# Surrogate-model predictions for possibly hypothetical materials

ML-r2SCAN predicts that amorphous Si80Ni20 (remark: a learned potential made the glass) has a formation energy of 0.14 eV/atom.
ML-r2SCAN+rVV10 predicts that amorphous Ti29Se51Te20 (remark: a learned potential made the glass) has a formation energy of -0.82 eV/atom.
ML-r2SCAN+rVV10 gives amorphous Si92Ca8 oxynitride with 17% N (remark: a learned potential made the glass) a formation energy of -2.61 eV/atom.
ML-r2SCAN+rVV10 predicts that glassy Hf₀.₆₈Al₀.₃₂O₁.₅₃N₀.₂₁ (remark: a learned potential made the glass) has a formation energy of -3.32 eV/atom.
ML-r2SCAN+rVV10 gives glassy (Al₂O₃)₀.₃₂(La₂O₃)₀.₂₈(TiO₂)₀.₄ (remark: a learned potential made the glass) a formation energy of -3.48 eV/atom.
ML-r2SCAN+rVV10 predicts that glassy (SiO₂)₀.₆₄(CaO)₀.₃₆ (remark: a learned potential made the glass) has a formation energy of -3.14 eV/atom.
ML-r2SCAN+rVV10 predicts that glassy (SrO)₀.₆₉(SiO₂)₀.₃₁ (remark: a learned potential made the glass) has a formation energy of -3.22 eV/atom.
ML-r2SCAN gives non-crystalline W₇₁B₂₉ (at.%) (remark: a learned potential made the glass) a formation energy of 0.11 eV/atom.